Estimates for ideal, clean interfaces

Nb3B2(110)/BaAg2(112); ML-predicted r2SCAN+rVV10; work of separation 2.3 J/m^2
monoclinic MoO2(100)/Hf3Al3C5(0001); ML-predicted r2SCAN+rVV10; work of separation 2.9 J/m^2
Pna21 CdP2(110) on Cc Ga2Se3(010); ML-predicted r2SCAN+rVV10; work of separation 0.7 J/m^2
Pnnm Pd2B(101) on P3121 AlPO4(10-10); ML-predicted r2SCAN+rVV10 (remark: this method failed a lab check: work of separation); work of separation 0.8 J/m^2
F-43m GaP(100) on F-43m BP(110); ML-predicted r2SCAN+rVV10; work of separation 1.6 J/m^2
CrB(010)/AgInO2(01-12); ML-predicted r2SCAN+rVV10 (remark: this method failed a lab check: work of separation); work of separation 2.3 J/m^2
Ta(110)/Ni3B(001); ML-predicted r2SCAN+rVV10; work of separation 5 J/m^2
Cd(10-11)/InAs(100); ML-predicted r2SCAN+rVV10 (remark: this method failed a lab check: work of separation); work of separation 1.1 J/m^2
RuAl(110)/Nb2C(01−12); ML-predicted r2SCAN+rVV10 (remark: this method has passed no lab check, and failed one on pairs that react); work of separation 3.8 J/m^2
MgF2(110)/InGaN2(010) [wurtzite (10-10)]; ML-predicted r2SCAN+rVV10; work of separation 0.6 J/m^2
Bi(0001) on B-ended YB2(0001) (aluminium diboride structure); ML-predicted r2SCAN+rVV10 (remark: this method has passed no lab check, and failed one on pairs that react); work of separation 1.4 J/m^2
MnAl(001)/cubic CdS(100); ML-predicted r2SCAN+rVV10 (remark: this method failed a lab check: work of separation); work of separation 1.9 J/m^2
Cu(100)/ZrSi2(001); ML-predicted r2SCAN+rVV10; work of separation 2.9 J/m^2
Na(111)/YB6(110); ML-predicted r2SCAN+rVV10; work of separation 1.8 J/m^2
Cd(10-10)/InGa3N4(010) [wurtzite (11-20)]; ML-predicted r2SCAN+rVV10 (remark: this method failed a lab check: work of separation); work of separation 1.3 J/m^2
NiGe(001)/FeSn(20-21); ML-predicted r2SCAN+rVV10; work of separation 2.1 J/m^2
P-6m2 NbN(10-10) on R32 Ni3Se2(10-11); ML-predicted r2SCAN+rVV10; work of separation 1.3 J/m^2
NdZn(110)/Ru(0001); ML-predicted r2SCAN+rVV10; work of separation 3.5 J/m^2
cubic La(100)/NdCd(110); ML-predicted r2SCAN+rVV10; work of separation 1.8 J/m^2
NdSe(100)/WC(10-10); ML-predicted r2SCAN+rVV10; work of separation 2.8 J/m^2
TaN(11-20) [P-6m2]/Sn(101); ML-predicted r2SCAN+rVV10; work of separation 2.6 J/m^2
MgCu2(110)/GaPO4(10-12); ML-predicted r2SCAN+rVV10 (remark: this method failed a lab check: work of separation); work of separation 2 J/m^2
LaGa2(0001)/Ga(111); ML-predicted r2SCAN+rVV10; work of separation 2.5 J/m^2
TiAl(001)/SrS(100); ML-predicted r2SCAN+rVV10 (remark: this method failed a lab check: work of separation); work of separation 1.2 J/m^2
Ti(10-11)/LaZn5(10-10); ML-predicted r2SCAN+rVV10; work of separation 3.4 J/m^2
I4/m Nb4N5(001) on P21 HfZrO4(001) [ferroelectric hafnia (100)]; ML-predicted r2SCAN+rVV10 (remark: this method failed a lab check: work of separation); work of separation 2.2 J/m^2
DyCl3(001)/MgAl2O4(100); ML-predicted r2SCAN+rVV10; work of separation 0.9 J/m^2
W2B(101)/TiO2(101) [I4_1/amd]; ML-predicted r2SCAN+rVV10 (remark: this method failed a lab check: work of separation); work of separation 2.3 J/m^2
Na(110)/SrAu2O4(100); ML-predicted r2SCAN+rVV10 (remark: this method failed a lab check: work of separation); work of separation 2.8 J/m^2
TiW(100) [bcc (100)]/Au(100); ML-predicted r2SCAN+rVV10; work of separation 4.1 J/m^2
Pm-3n Mo3Ga(110) on Pnma Sr3GeO(100); ML-predicted r2SCAN+rVV10 (remark: this method failed a lab check: work of separation); work of separation 2.3 J/m^2
Nb3S4(10-10)/Rh(111); ML-predicted r2SCAN+rVV10; work of separation 2.5 J/m^2